- BeGeNP (space group I2_12_12_1): ML-r²SCAN largest longitudinal g 8 mV m/N
- LiCdAlSe3 (space group Cm): ML-r2SCAN+rVV10 and r2SCAN largest longitudinal g 70 mV m/N
- Ca3Al2O6 (space group P21): ML-r²SCAN largest longitudinal g 47 mV m/N
- Pb5Hf4CO15 (space group Cm): ML-r²SCAN largest longitudinal g 42 mV m/N
- CaGeB2Se6 (space group P1): ML-r²SCAN largest longitudinal g 159 mV m/N
- Ga19Sb15P4 (space group R3): ML-r²SCAN largest longitudinal g 22 mV m/N
- CGeO4 (space group I-4m2): ML-r²SCAN largest longitudinal g 42 mV m/N
- FeCrO4 (space group I4_122): ML-r2SCAN+U and HSE06 largest longitudinal g 3 mV m/N
- Rb2Al2Si3O10 (space group Fdd2): ML-r²SCAN largest longitudinal g 111 mV m/N
- Ca8Fe7BS20 (space group P-42m): ML-r2SCAN and PBEsol+U largest longitudinal g 54 mV m/N
- Mg3HgO4 (space group P-43m): ML-r²SCAN largest longitudinal g 102 mV m/N
- BSe (space group P-43n): ML-r2SCAN+rVV10 and r2SCAN largest longitudinal g 32 mV m/N